Surrogate-model predictions

According to ML-estimated hybrid DFT (HSE06), the Cuᵢ–Si_C complex in 4H-silicon carbide has an association energy (positive if bound) for Si_C[+] + Cuᵢ[+] ⇌ (Si_C-Cuᵢ)[2+] of 0.2 eV.
At the ML-estimated hybrid DFT (HSE06) level, Mg migration by the vacancy mechanism in ZnTe (F-43m) (zinc-blende, on Zn's site, paired with a vacancy of Zn, charge -2) shows a migration barrier of 1.3 eV.
According to estimated DFT (r2SCAN), migration of the Ni interstitial in ordered zinc-blende SiGe (F4̄3m, #216) (neutral charge state) has a migration barrier of 0.48 eV.
According to ML-predicted DFT (r2SCAN), vacancy-mediated Hf diffusion on the Co sublattice in fluorite-type cobalt disilicide (Fm3̄m, #225) has a migration barrier of 2.69 eV.
According to ML-estimated hybrid DFT (HSE06), the Li_Zn–I_O complex in zinc oxide (ZnO) has an association energy (positive if bound) for I_O[2+] + Li_Zn[0] + h⁺ ⇌ (I_O-Li_Zn)[3+] of 2.39 eV.
According to surrogate hybrid DFT (HSE06), the Mg_B–Fe_B complex in c-boron nitride has an association energy (positive if bound) for Fermi energy at the valence band edge of 1.3 eV.
At the surrogate hybrid DFT (HSE06) level, the Te_P–Fe_Ga complex in gallium phosphide (GaP) (remark: shallow levels aren't counted) shows a charge-state transition level (+/0) referenced to the VBM of 0.36 eV.
At the estimated hybrid DFT (HSE06) level, the Clᵢ–Ge_Zr complex in monoclinic zirconium dioxide shows an association energy (positive if bound) for Ge_Zr[2-] + Clᵢ[-] ⇌ (Ge_Zr-Clᵢ)[3-] of 0.18 eV.